Estimated by a model fitted to DFT

ML-r2SCAN+rVV10 run on Pnma NiSi(111) on Pm-3m FeRh(100) finished: work of separation = 4.28 J m-2
ML-r2SCAN+rVV10 run on orthorhombic Cu₂HgSiSe₄(010) on top of rhombohedral MgAl₂Se₄(0001) finished: work of separation = 0.25 J m-2
ML-r2SCAN+rVV10 run on orthorhombic Ru₂Si(001) on top of cubic NbC(100) finished: work of separation = 2.97 J m-2
ML-r2SCAN+rVV10 run on orthorhombic MgSiN₂(100) on top of SiO₂(001) (I4̄2d) finished: work of separation = 2.47 J m-2
ML-r2SCAN+rVV10 run on tetragonal CaO₂(001) on top of orthorhombic ZnSiN₂(010) finished: work of separation = 0.86 J m-2
ML-r2SCAN+rVV10 run on cubic Mo₃Ga(111) on top of cubic Rh(111) finished: work of separation = 5.2 J m-2
ML-r2SCAN+rVV10 run on hexagonal VP(101̄0) on top of cubic Mo₃Si(100) finished: work of separation = 3.61 J m-2
ML-r2SCAN+rVV10 run on Ni(001) on CaTiO3(100) (orthorhombic perovskite structure) (remark: this method failed a lab check: a work of adhesion's change between two substrates) finished: work of separation = 1.51 J m-2
ML-r2SCAN+rVV10 run on Pt(111) bonded to N-terminated MoN(112̄0) (remark: this method has passed no lab check, and failed one on pairs that react) finished: work of separation = 1.94 J m-2
ML-r2SCAN+rVV10 run on cubic Nb(110) on top of W(110) (Pm3̄n) finished: work of separation = 4.96 J m-2
ML-r2SCAN+rVV10 run on cubic TiIr₃(111) on top of hexagonal CdBr₂(0001) [4H polytype] (remark: this method failed a lab check: work of separation) finished: work of separation = 0.47 J m-2
ML-r2SCAN+rVV10 run on cubic Cr(111) on top of monoclinic Nb₂O₅(100) (remark: this method failed a lab check: work of separation) finished: work of separation = 2.58 J m-2